| Formula | Space group | Method | Result |
|---|---|---|---|
| Th2Mg3ZrF18 | I4/mmm, tetragonal | ML-HSE06 | estimated Eg 8.50 eV |
| Li3Pt2Sn4 | P3m1, trigonal | ML-r2SCAN | bulk modulus 73 GPa |
| Sc5AsS6 | P1 | ML-r2SCAN | effective mass of electrons 0.52 mₑ |
| YPr3In4O12 | Pm, monoclinic | ML-r2SCAN | directionally averaged lattice thermal conductivity κl at 300 K for a monoisotopic composition (Peierls–Boltzmann equation, r2SCAN) 3.7 W/m-K |